Estimated by a model fitted to DFT

crystal & method & remark & ideal work of separation [J/m²] \\
\hline
Y$_{3}$Ge$_{4}$(001)/Ru$_{5}$Si$_{3}$(010) junction & surrogate r2SCAN+rVV10 & - & 3.3 \\
Ba$_{2}$In$_{2}$O$_{5}$(100)/SiSe$_{2}$(110) junction & surrogate r2SCAN+rVV10 & - & 0.5 \\
I-42m Cu2ZnGeSe4(101) on R-3m B6As(0001) & surrogate r2SCAN+rVV10 & - & 2.2 \\
Cmce CoGe2(110) on P63/mmc Hf2S(0001) & surrogate r2SCAN+rVV10 & - & 4.1 \\
Be(0001) on top of NbN(110) & surrogate r2SCAN+rVV10 & this method has passed no lab check, and failed one on pairs that react & 3 \\
ErMg(110)/Ni$_{2}$Ge(100) junction & surrogate r2SCAN+rVV10 & - & 3.2 \\
TaSi$_{2}$(0001)/V$_{2}$AlC(0001) junction & surrogate r2SCAN+rVV10 & - & 5.8 \\
Ti$_{2}$C(100)/VIr$_{3}$(100) junction & surrogate r2SCAN+rVV10 & - & 5 \\
Na(110) on top of CdF$_{2}$(111) & surrogate r2SCAN+rVV10 & this method failed a lab check: a work of adhesion's change between two substrates & 2.2 \\
C2/m Ni3Sn4(001) on Pm-3m NbO(100) & surrogate r2SCAN+rVV10 & - & 2.8 \\
BaNbO$_{3}$(100)/Ru$_{4}$Si$_{3}$(001) junction & surrogate r2SCAN+rVV10 & - & 2.2 \\
Nb$_{5}$Ge$_{3}$(101)/BiTaO$_{4}$(010) junction & surrogate r2SCAN+rVV10 & this method failed a lab check: work of separation & 2.2 \\
P4/mmm NbRu(101) on P63/mmc BN(0001) & surrogate r2SCAN+rVV10 & this method failed a lab check: work of separation & 0.9 \\
ScRh$_{3}$(111)/Sb$_{2}$Te(0001) junction & surrogate r2SCAN+rVV10 & - & 2.2 \\
MoP(0001)/ScRh$_{3}$(111) junction & surrogate r2SCAN+rVV10 & - & 4.8 \\
P63/mmc Tc(0001) on P63/mmc Ti3AlC2(0001) & surrogate r2SCAN+rVV10 & - & 5.1 \\
Zr(0001) on top of Pd$_{2}$Si(0001) & surrogate r2SCAN+rVV10 & this method has passed no lab check, and failed one on pairs that react & 3.8 \\
Mg(0001)/VRh$_{3}$(111) junction & surrogate r2SCAN+rVV10 & - & 3.2 \\
MgPd(110)/LaOCl(001) junction & surrogate r2SCAN+rVV10 & this method failed a lab check: work of separation & 0.4 \\
Lu(0001)/Fe(110) junction & surrogate r2SCAN+rVV10 & - & 3.9 \\
Fd-3m MgCu2(111) on P-3m1 MgBe2N2(0001) & surrogate r2SCAN+rVV10 & this method failed a lab check: work of separation & 1.4 \\
AcH$_{2}$(111)/SbI$_{3}$(01$\bar{1}$2) junction & surrogate r2SCAN+rVV10 & this method failed a lab check: work of separation & 1.7 \\
MoGe$_{2}$(001)/Ti$_{2}$N(110) junction & surrogate r2SCAN+rVV10 & - & 4.2 \\
Nb$_{4}$AlC$_{3}$(0001)/ZrNi$_{3}$(10$\bar{1}$0) junction & surrogate r2SCAN+rVV10 & - & 4.9 \\